orthorhombic Sc$_3$Pt$_2$Zn$_9$ in #71 by ML-DFT (r2SCAN) -> atomic volume 16 Å³/atom
BaTa6Au6 in Immm by ML-DFT (r2SCAN) -> atomic volume 20 Å³/atom
triclinic C$_{30}$H$_{30}$Cl$_2$O$_{16}$Y$_2$ in #2 by ML-r²SCAN+rVV10 -> atomic volume 9.9 Å³/atom
triclinic Li$_5$CuSe$_3$ in #2 by ML-DFT (r2SCAN) -> atomic volume 18 Å³/atom
monoclinic Zr$_4$Ti$_2$TaMoSe$_{16}$ in #12 by ML-hybrid DFT (HSE06) -> atomic volume 25 Å³/atom
Ti2VHgC in P4/mmm by ML-DFT (r2SCAN) -> atomic volume 15 Å³/atom
trigonal Ru$_3$V$_8$Au in #156 by ML-DFT (r2SCAN) -> atomic volume 14 Å³/atom
Ba2Al6Ga10Te3Au4 in P4/mmm by ML-DFT (r2SCAN) -> atomic volume 22 Å³/atom